Estimated by a model fitted to DFT

| Compound | Symmetry | Case | Theory | Remark | Result |
|---|---|---|---|---|---|
| wurtzite ZnO | - | Li on Zn's site next to Nb on Zn's site | estimated HSE06 | shallow levels aren't counted | distance of the +1/0 level below the conduction band 0.04 eV |
| beta-Ga2O3 | C2/m | interstitial Li next to interstitial Ni | ML-HSE06 | shallow levels aren't counted | charge transition level (+2/+1) below the conduction band minimum 1.33 eV |